Estimated by a model fitted to DFT

YF3 (space group Pnma), 0 state of mobile interstitial S, orthorhombic / ML-estimated HSE06 / hopping barrier for long-range diffusion 0.7 eV